Estimated by a model fitted to DFT

ML-DFT-HSE06 run on alpha-Al2O3, oxygen interstitial next to a substitutional calcium impurity at the aluminum site (O_i–Ca_Al) (remark: shallow levels aren't counted) finished: donor level (+/0) above E_v = 0.91 eV
ML-DFT-HSE06 run on monoclinic HfO2 in P2_1/c, iron interstitial next to a substitutional fluorine impurity at the oxygen site (Fe_i–F_O) (remark: shallow levels aren't counted) finished: triple donor level (3+/2+) above E_v = 2.09 eV